Approximate values from a learned model for real and hypothetical materials (not calculations):

We ran ML-r²SCAN+rVV10 on Ca5OTe4 in Immm (temperature: 300 K) and found that its κ_L (isotopically pure) is 2.66 W/mK.

We ran ML-HSE06 on glassy SiSbTeSe (atomic ratio Si:Sb:Te:Se = 7:21:20:52) (remark: a learned potential made the glass) and found that its predicted E_g excluding tail states is 1.65 eV.